Crystal	Functional	Ev(Cu2ZnSiTe4) - Ev(Ba2SnO4) [eV]
Cu2ZnSiTe4(001) [I-42m]/Ba2SnO4(001) [I4/mmm] heterojunction	ML-r2SCAN+rVV10 with HSE06 band edges	2.13